| crystal | space group | method | frequency of the highest longitudinal optical (LO) mode at the Γ point [cm⁻¹] |
|---|---|---|---|
| monoclinic AgAlSe2O8 | C2/m | ML-r2SCAN | 997 |
| orthorhombic ZnTeO4 | Cmcm | ML-r2SCAN | 841 |
| trigonal PdBiSbO6 | P312 | ML-r2SCAN | 665 |
| monoclinic W2SrTeO9 | P2_1 | ML-r2SCAN | 958 |
| monoclinic MgLa3SrF13 | C2/m | ML-r2SCAN | 506 |
| monoclinic ordered Cs0.5K0.5RbBaIO2 | P2/m | ML-r2SCAN | 486 |
| orthorhombic ScMgON | Pca2_1 | ML-r2SCAN | 743 |
| KNaGdTaO5 | P4/nmm | ML-r2SCAN | 859 |
| monoclinic Ga4CaBeS8 | C2 | ML-r2SCAN | 539 |
| K3Ag6PF22 | P1 | ML-r2SCAN | 816 |
| rhombohedral GaKS2 | R-3m | ML-r2SCAN | 360 |
| monoclinic GaSbO4 | C2/m | ML-r2SCAN+U | 822 |